Machine-learning estimates, not calculations

estimated r2SCAN+rVV10 gives MoP (0001) covered by monoclinic MoO2 (010) a work of separation (WoS) of 3.64 J/m².
estimated r2SCAN+rVV10 gives P63/mmc Hf(10-10) on P63/mmc CuS(0001) a work of separation (WoS) of 4.04 J/m².
estimated r2SCAN+rVV10 predicts that VB2 (10-12) covered by Mo3B2 (201) has a work of separation (WoS) of 5 J/m².
estimated r2SCAN+rVV10 gives KI (100) covered by Sr3SiO (010) a work of separation (WoS) of 0.45 J/m².
estimated r2SCAN+rVV10 predicts that Ba2ZrO4 (001) covered by RuAl (110) (remark: this method failed a lab check: work of separation) has a work of separation (WoS) of 1.08 J/m².
estimated r2SCAN+rVV10 predicts that Immm Nb3B4(001) on R-3 Y6WO12(01-12) (remark: this method failed a lab check: work of separation) has a work of separation (WoS) of 1.94 J/m².
estimated r2SCAN+rVV10 gives Tb2O2Te (101) covered by IrGe (001) (remark: this method failed a lab check: work of separation) a work of separation (WoS) of 1.37 J/m².
estimated r2SCAN+rVV10 gives P63/mmc Ru(0001) on Fm-3m HgF2(100) (remark: this method failed a lab check: work of separation) a work of separation (WoS) of 2.2 J/m².
estimated r2SCAN+rVV10 gives SrTl (110) covered by Pd3Sn (100) a work of separation (WoS) of 2.67 J/m².
estimated r2SCAN+rVV10 gives NiAl (110) covered by PrMg2 (110) a work of separation (WoS) of 2.43 J/m².
estimated r2SCAN+rVV10 gives Pbcn Mo2C(010) on P21/m Ta2Se3(10-1) a work of separation (WoS) of 1.84 J/m².
estimated r2SCAN+rVV10 predicts that AlB2-type YSi2 (11-20) covered by Zr5Te6 (10-10) has a work of separation (WoS) of 1.09 J/m².